Please note that all values here are machine-learned estimates of the indicated method's results, not actual calculations or measurements. Some random noise has been added.

Checked the surrogate r2SCAN interfacial work of separation (both surfaces relaxed, impurity retained by the one that binds it more strongly) for In(101) bonded to zircon-type ScPO4(100) with C impurities at 7.9e14 cm⁻² in between (remark: not checked against measurements) and got 0.1 J/m2.
For Sn(100) on C54-type TiSi2(001) with 3.4 atoms of N per square nanometre between them (remark: not checked against measurements), the work of separation after relaxation at the surrogate r2SCAN level of theory is about 0.9 J/m2.
Property: work of adhesion (energy per area to part the interface into relaxed surfaces, leaving the impurity where the energy is lower); system: the In(101)-on-rutile-type RuO2(110) interface carrying 0.90 ML of F (remark: this method has passed no lab check, and failed one on pairs that react); surrogate r2SCAN+rVV10 value: 1.83 J/m².
The interfacial work of separation (both surfaces relaxed, impurity retained by the one that binds it more strongly) that surrogate r2SCAN assigns to an interface holding 6.4e14 O atoms per square centimetre between Os(0001) and Co2Si-type Ni2Si(210) (remark: not checked against measurements) is about 2.15 J/m2.
With exchange and correlation described by surrogate r2SCAN+rVV10, the work of separation after relaxation for the Au(111)/Co-ended CoSi(111) (FeSi structure) boundary decorated with Mn at an areal density of 10.1 nm^-2 (remark: this method has passed no lab check, and failed one on pairs that react) is about 3.3 J/m2.
Surrogate r2SCAN+rVV10 predicts the relaxed separation energy per unit area for an overlayer of Cd(0001) on ZrO2(111) (baddeleyite structure) with 0.94 ML of Cl at the buried interface (remark: this method failed a lab check: a work of adhesion's change between two substrates) to be 0.6 J/m2.
For Rh(001) bonded to LaScO3(100) (orthorhombic perovskite structure) with a sheet density of 6.6e14 H atoms per cm² in between (remark: this method failed a lab check: a work of adhesion's change between two substrates), the relaxed separation work (lower of the values for leaving the impurity on the film or on the substrate) at the surrogate r2SCAN+rVV10 level of theory is about 1.5 J/m².
Estimated relaxed work of separation (cost per unit area of detaching the film, with the impurity on the more favourable face) for Pt(111) bonded to SrF2(110) (fluorite structure) with 12.8 F atoms per square nanometre in between (remark: not checked against measurements) (surrogate r2SCAN): 0.4 J/m2.
